Estimated by a model fitted to DFT

We ran ML-predicted HSE06 on Re on Al's site next to Y on Al's site in wurtzite AlN (space group P63mc) (remark: shallow levels aren't counted) and found that its transition level above valence band (+1/0) is 3.26 eV.